Estimated by a model fitted to DFT

Compound, Method, W_sep [J/m²]
face-centered cubic Th(111)/hexagonal TaB2(10-11) interface, ML-estimated r2SCAN+rVV10, 3